Machine-learning estimates, not calculations

| compound | functional | remark | result |
|---|---|---|---|
| trimolybdenum silicide (110) [Pm-3n] on tantalum nitride (11-20) [P-6m2] | ML-predicted r²SCAN+rVV10 | - | separation work 4.5 J/m2 |
| interface between rhodium(111) and B-terminated molybdenum diboride (0001) (rhombohedral molybdenum diboride structure) | ML-predicted r²SCAN+rVV10 | this method has passed no lab check, and failed one on pairs that react | ideal work of separation (W_sep) 4.8 J/m2 |
| Pm-3m PdCu3(100) on I-42m Zr3GeO8(001) | ML-predicted r²SCAN+rVV10 | this method failed a lab check: work of separation | separation work 1.4 J/m2 |
| interface between copper(001) and magnesium fluoride (101) (rutile structure) | ML-predicted r²SCAN+rVV10 | this method failed a lab check: a work of adhesion's change between two substrates | ideal work of separation (W_sep) 0.5 J/m2 |
| titanium silicon carbide (0001) [P6₃/mmc] on LaCd(100) [Pm-3m] | ML-predicted r²SCAN+rVV10 | - | separation work 3.2 J/m2 |
| Cmcm Nb2B3(111) on Pm-3m TiRu(111) | ML-predicted r²SCAN+rVV10 | - | separation work 4.1 J/m2 |
| platinum ditelluride (0001) [P-3m1] on hafnium digermanide (001) [Cmcm] | ML-predicted r²SCAN+rVV10 | - | separation work 0.9 J/m2 |
| Sr₄P₂O(101) [I4/mmm] on carbon(111) [Fd-3m] | ML-predicted r²SCAN+rVV10 | - | separation work 1.8 J/m2 |
| Pt₂Ge(11-21) [P-62m] on ZrIr₃(111) [Pm-3m] | ML-predicted r²SCAN+rVV10 | - | separation work 3.8 J/m2 |
| Ru₅Si₃(010) [Pbam] on SrMg(100) [Pm-3m] | ML-predicted r²SCAN+rVV10 | - | separation work 3 J/m2 |
| BaCu₂O₂(100) [I4₁/amd] on yttrium scandate (110) [Pnma] | ML-predicted r²SCAN+rVV10 | - | separation work 1.7 J/m2 |
| copper(100) [Fm-3m] on lithium niobite (0001) [P6₃/mmc] | ML-predicted r²SCAN+rVV10 | this method failed a lab check: work of separation | separation work 1 J/m2 |
| gold(111) [Fm-3m] on YGe₃(010) [Cmcm] | ML-predicted r²SCAN+rVV10 | - | separation work 2.7 J/m2 |
| cesium lead bromide (100) [Pm-3m] on gallium arsenide (100) [F-43m] | ML-predicted r²SCAN+rVV10 | - | separation work 0.6 J/m2 |
| Pnma PtSi(011) on P63/mmc Tm(10-10) | ML-predicted r²SCAN+rVV10 | - | separation work 4 J/m2 |
| Pm-3m HoTl(100) on Cmcm Sr3Sn2O7(100) | ML-predicted r²SCAN+rVV10 | this method failed a lab check: work of separation | separation work 1.7 J/m2 |